Calculated results with some random noise added

{"formula": "HfO2", "sg": "Pca21", "case": "Ti on Hf's site next to a vacancy of O", "xc": "approximate HSE06", "binding energy for neutral pair from neutral constituents (positive if bound) [eV]": -0.01}